{"compound": "monoclinic Rb₂BiHBr₆", "space_group": "Cm", "method": "ML-hybrid DFT (HSE06)", "estimated E_gap [eV]": 3.66}
{"compound": "monoclinic SrB₂O₄ (strontium metaborate)", "space_group": "P2₁", "method": "ML-DFT (r2SCAN)", "orientation-averaged linear expansion coefficient α(300 K) [ppm/K]": 8.4}
{"compound": "cubic indium phosphide (111)A deposited on rhombohedral SnSb₂Te₄(0001), lattice match 2", "method": "ML-r2SCAN+rVV10", "remark": "this method failed a lab check", "separation work [J m-2]": 0.41}
{"compound": "ZnSiO3", "space_group": "P63/mmc", "method": "ML-DFT (r2SCAN)", "shear modulus μ [GPa]": 78}
{"compound": "glassy Si₀.₈Na₀.₁₂B₀.₀₈Ox", "method": "ML-r2SCAN+rVV10", "remark": "a learned potential made the glass", "dens. [g/cm³]": 2.23}
{"compound": "tetragonal GeSi₃", "space_group": "P4̄m2", "system": "Y_Ge defect", "method": "ML-r2SCAN with HSE06 band edges", "remark": "further charges may be stable", "acceptor level (−/0) above Ev [eV]": 0.24}
{"compound": "monoclinic Sc₂Mo₂WS₂O₈", "space_group": "P2₁/c", "method": "ML-DFT (r2SCAN)", "conduction-band effective mass [m_0]": 2.00}
{"compound": "glassy S₀.₆₂Ga₀.₂₃Sb₀.₁₅", "method": "an ML model of a learned potential", "dens. [g/cm³]": 3.60}
{"compound": "amorphous Si47La27Y26 oxynitride with 28% N", "method": "ML-DFT (r2SCAN)", "remark": "a learned potential made the glass", "formation energy E_f [eV per atom]": -2.83}
{"compound": "tetragonal K₂HgO₂(001)/cubic tin telluride (100)", "method": "ML-r2SCAN+rVV10 with HSE06 band edges", "hole barrier from K₂HgO₂ into SnTe [eV]": -0.54}
{"compound": "triclinic Co₈LuIr₇O₃₂", "space_group": "P1", "method": "ML-r2SCANh", "formation energy [eV per atom]": -1.10}
{"compound": "Li3TaO4", "space_group": "C2/m", "method": "ML-r2SCAN+U", "compression modulus [GPa]": 99}